Crystal  Theory  Remark  n-type Schottky barrier height [eV]
P-3m1 Ta2C(0001) on Ama2 Sr2SnS4(010)  ML-r2SCAN+rVV10 with HSE06 band edges  this method failed a lab check  0.94
La(0001) [P6₃/mmc] on top of ScPdSb(100) [F4̄3m]  ML-r2SCAN+rVV10 with HSE06 band edges  this method failed a lab check  0.37